# Machine-learning estimates for materials that may not exist (not first-principles results)

[ML-r2SCAN+rVV10] baddeleyite-structured ZrO2(001)/Cd(0001) interface (remark: this method failed a lab check): separation work = 0.56 J m-2
[ML-r2SCAN+rVV10] MgSiN2(010)/Bi(0001) interface (remark: this method failed a lab check): separation work = 0.44 J m-2
[ML-r2SCAN+rVV10] MoB2(10−14)/Fe(110) interface (remark: this method failed a lab check): separation work = 4.20 J m-2
[ML-r2SCAN+rVV10] B-ended MgB2(10−14)/K(110) interface (remark: this method failed a lab check): separation work = 1.00 J m-2
[ML-r2SCAN+rVV10] VC(001)/V(110) interface (remark: this method failed a lab check): separation work = 4.54 J m-2
[ML-r2SCAN+rVV10] Ta-ended Ta2N(0001)/Ga(010) interface (remark: this method failed a lab check): separation work = 3.89 J m-2
[ML-r2SCAN+rVV10] MgF2(110)/CuZn(110) interface (remark: this method failed a lab check): separation work = 0.48 J m-2
[ML-r2SCAN+rVV10] WO3(−101)/Au(111) interface (remark: this method failed a lab check): separation work = 0.37 J m-2
[ML-r2SCAN+rVV10] Li2SiO3(100)/CuPd(110) interface (remark: this method failed a lab check): separation work = 0.63 J m-2
[ML-r2SCAN+rVV10] LaScO3(010)/AgMg(110) interface (remark: this method failed a lab check): separation work = 1.56 J m-2
[ML-r2SCAN+rVV10] SnO2(110)/Sr(111) interface (remark: this method failed a lab check): separation work = 2.76 J m-2
[ML-r2SCAN+rVV10] Bi(0001) on In2O3(0001) (corundum structure) (remark: this method failed a lab check): separation work = 0.66 J m-2